Ho2MoAs2 (space group P42/mnm), (110) surface; ML-r2SCAN meta-GGA; energy of adsorption of OH (r²SCAN meta-GGA) -2.41 eV
Si3P4RuRh4 (space group P3m1), (01-12) surface; ML-RPBE; RPBE adsorption energy of N 0.39 eV